Machine-learning estimates, not calculations

At the ML-HSE06 level, the nearest-neighbour pair of the V_O defect and the O vacancy in monoclinic ZrO2 (P21/c) (remark: shallow levels aren't counted) shows a location of ε(0/-1) above the valence band edge of 4.79 eV. At the ML-estimated HSE06 level, a vacancy of N next to interstitial Cr in wurtzite AlN (remark: shallow levels aren't counted) shows a (+3/+2) level measured from the valence band maximum of 1.05 eV.